Estimates, from a fitted model

The room-temperature ML-estimated total thermal conductivity for KCuS is approximately 0.017 W/(cm K).

Gd2Rb3P3SeO11 exhibits an ML-estimated room-temperature thermal conductivity of 0.500 W/(m K).